ML estimates for real and hypothetical materials (not calculations):

Calculations on O vacancy diffusion in InNbO$_4$ (space group No. 12) (ion charge: -2, path: the easiest) with ML-r²SCAN on a learned potential's paths yield an E$_m$ of 0.7 eV.